Machine-learning estimates, not calculations

According to ML-predicted r²SCAN+rVV10, the trigonal Ba3MgNb2O9(0001)/cubic Mg2GeO4(111) interface has a work of separation W_sep of 2.89 J/m².

According to ML-predicted r²SCAN+rVV10, the trigonal Ag2F(10-10)/trigonal MgI2(0001) interface (remark: this method failed a lab check: work of separation) has a work of separation W_sep of 0.36 J/m².

At the ML-predicted r²SCAN+rVV10 level, Pt(111) deposited on N-terminated tungsten carbide-structured TaN(10−12) (remark: this method has passed no lab check, and failed one on pairs that react) shows a work of separation W_sep of 2.54 J/m².

At the ML-predicted r²SCAN+rVV10 level, I4/mmm In(001) on R-3m As(0001) shows a work of separation W_sep of 0.5 J/m².

According to ML-predicted r²SCAN+rVV10, Pbam Ru5Si3(010) on I41/a SrWO4(001) (remark: this method failed a lab check: work of separation) has a work of separation W_sep of 0.92 J/m².

At the ML-predicted r²SCAN+rVV10 level, Pnnm Pd2B(101) on F-43m ZnS(100) (remark: this method failed a lab check: work of separation) shows a work of separation W_sep of 1.46 J/m².

At the ML-predicted r²SCAN+rVV10 level, the cubic V3Si(110)/hexagonal YSi2(10-10) interface shows a work of separation W_sep of 4.85 J/m².

According to ML-predicted r²SCAN+rVV10, the cubic Pd(111)/hexagonal VB2(10-11) interface has a work of separation W_sep of 3.81 J/m².

According to ML-predicted r²SCAN+rVV10, Fd-3m SrPd2(111) on Pnma SrZnO2(001) (remark: this method failed a lab check: work of separation) has a work of separation W_sep of 1.41 J/m².

At the ML-predicted r²SCAN+rVV10 level, the tetragonal Cu2CdGeTe4(001)/tetragonal CdZnTe2(100) [zincblende (110)] interface shows a work of separation W_sep of 0.36 J/m².

According to ML-predicted r²SCAN+rVV10, the monoclinic Al2O3(100)/cubic SiGe(110) interface has a work of separation W_sep of 0.33 J/m².

According to ML-predicted r²SCAN+rVV10, P-6m2 MoC(10-10) on Fd-3m ZrW2(110) has a work of separation W_sep of 5.34 J/m².